Machine-learning estimates, not calculations

{"compound": "Fm3̄m ZrB₁₂ (100) on Fm3̄m LaTe (100)", "method": "surrogate r²SCAN+rVV10", "work of interfacial separation [J/m^2]": 1.92}
{"compound": "Fm-3m Al(100) on P-6m2 WN(0001)", "method": "surrogate r²SCAN+rVV10", "work of interfacial separation [J/m^2]": 4.82}
{"compound": "F4̄3m InP (100) on P4/nmm SmSF (001)", "method": "surrogate r²SCAN+rVV10", "work of interfacial separation [J/m^2]": 0.45}
{"compound": "Pnma ZrPtGe (101) on P4̄2₁c Pd₄Se (100)", "method": "surrogate r²SCAN+rVV10", "work of interfacial separation [J/m^2]": 3.85}
{"compound": "R3̄m Bi₂Te₃ (0001) on R3̄m SnSb₂Te₄ (0001)", "method": "surrogate r²SCAN+rVV10", "work of interfacial separation [J/m^2]": 0.3}
{"compound": "Ba (110) on top of WO₃ (001)", "method": "surrogate r²SCAN+rVV10", "remark": "this method failed a lab check: a work of adhesion's change between two substrates", "work of separation (WoS) [J/m^2]": 2.57}
{"compound": "P4₁32 Ta₃Al₂C (100) on Pca2₁ HfO₂ (100)", "method": "surrogate r²SCAN+rVV10", "remark": "this method failed a lab check: work of separation", "work of interfacial separation [J/m^2]": 2.23}
{"compound": "P4̄2₁m BaTe₃ (101) on R3̄m RbHoO₂ (0001)", "method": "surrogate r²SCAN+rVV10", "work of interfacial separation [J/m^2]": 0.44}
{"compound": "Pm3̄m AuZn (100) on Fm3̄m BaF₂ (111)", "method": "surrogate r²SCAN+rVV10", "remark": "this method failed a lab check: work of separation", "work of interfacial separation [J/m^2]": 0.46}
{"compound": "P6₃/mmc Ru (0001) on P6₃/mmc Mg (0001)", "method": "surrogate r²SCAN+rVV10", "work of interfacial separation [J/m^2]": 3.03}
{"compound": "Pm3̄m NbIr₃ (111) on Fm3̄m HgF₂ (110)", "method": "surrogate r²SCAN+rVV10", "remark": "this method failed a lab check: work of separation", "work of interfacial separation [J/m^2]": 2.8}
{"compound": "P6₃/mmc Cd (101̄0) on Fm3̄m Au (111)", "method": "surrogate r²SCAN+rVV10", "work of interfacial separation [J/m^2]": 1.93}
{"compound": "Hf(0001) on B-ended MgB2(10−14) (aluminium diboride structure)", "method": "surrogate r²SCAN+rVV10", "remark": "this method has passed no lab check, and failed one on pairs that react", "work of separation (WoS) [J/m^2]": 3.52}
{"compound": "Pnma PtGe (001) on Pnma NiGe (101)", "method": "surrogate r²SCAN+rVV10", "work of interfacial separation [J/m^2]": 2.2}
{"compound": "P63/mcm Zr5Al3C(10-10) on Pm-3m YZn(110)", "method": "surrogate r²SCAN+rVV10", "work of interfacial separation [J/m^2]": 2.55}
{"compound": "Tl (0001) on top of YTaO₄ (1̄11)", "method": "surrogate r²SCAN+rVV10", "remark": "this method failed a lab check: a work of adhesion's change between two substrates", "work of separation (WoS) [J/m^2]": 0.44}
{"compound": "R3̄m Bi (0001) on I4/mmm In (101)", "method": "surrogate r²SCAN+rVV10", "work of interfacial separation [J/m^2]": 0.55}
{"compound": "I4/mmm SrGa₄ (112) on P4/mmm TiAl (110)", "method": "surrogate r²SCAN+rVV10", "work of interfacial separation [J/m^2]": 2.16}
{"compound": "Fd-3m YNi2(100) on Cmcm LaRh(010)", "method": "surrogate r²SCAN+rVV10", "work of interfacial separation [J/m^2]": 2.16}
{"compound": "P2₁3 RhSi (110) on Pa3̄ CuS₂ (110)", "method": "surrogate r²SCAN+rVV10", "work of interfacial separation [J/m^2]": 1.59}
{"compound": "Im3̄m Ta (111) on P3₂21 SiO₂ (011̄1)", "method": "surrogate r²SCAN+rVV10", "remark": "this method failed a lab check: work of separation", "work of interfacial separation [J/m^2]": 2.55}
{"compound": "I4/mmm Sr₂TiO₄ (001) on Cmce Ba₂PdF₆ (100)", "method": "surrogate r²SCAN+rVV10", "work of interfacial separation [J/m^2]": 0.84}
{"compound": "Fm3̄m TiC (100) on Fm3̄m Tl₂PtCl₆ (100)", "method": "surrogate r²SCAN+rVV10", "remark": "this method failed a lab check: work of separation", "work of interfacial separation [J/m^2]": 0.38}
{"compound": "Pm-3m HfIr3(111) on Fm-3m Pd(111)", "method": "surrogate r²SCAN+rVV10", "work of interfacial separation [J/m^2]": 4.95}
{"compound": "I4/mmm TiAl3(001) on P4/nmm WO3(001)", "method": "surrogate r²SCAN+rVV10", "remark": "this method failed a lab check: work of separation", "work of interfacial separation [J/m^2]": 2.36}
{"compound": "P6̄m2 MoP (0001) on P3̄m1 MgO₂H₂ (0001)", "method": "surrogate r²SCAN+rVV10", "remark": "this method failed a lab check: work of separation", "work of interfacial separation [J/m^2]": 0.73}
{"compound": "P6₃/mmc Mo₂GaC (0001) on R3̄m RbSmSe₂ (0001)", "method": "surrogate r²SCAN+rVV10", "remark": "this method failed a lab check: work of separation", "work of interfacial separation [J/m^2]": 0.5}
{"compound": "I-42m Cu2CdSnS4(001) on P-43m Cu3NbSe4(110)", "method": "surrogate r²SCAN+rVV10", "work of interfacial separation [J/m^2]": 0.53}
{"compound": "P6̄m2 InSe (0001) on Cccm SrGa₂Te₄ (010)", "method": "surrogate r²SCAN+rVV10", "work of interfacial separation [J/m^2]": 0.27}
{"compound": "Cmce Ga (001) on Fd3̄m Ge (111)", "method": "surrogate r²SCAN+rVV10", "remark": "this method failed a lab check: work of separation", "work of interfacial separation [J/m^2]": 1.51}
{"compound": "P6/mmm La10Si8O3(10-10) on P63/mmc Ru(10-10)", "method": "surrogate r²SCAN+rVV10", "work of interfacial separation [J/m^2]": 3.87}
{"compound": "F4̄3m GaSb (110) on Fm3̄m CaSe (100)", "method": "surrogate r²SCAN+rVV10", "work of interfacial separation [J/m^2]": 0.37}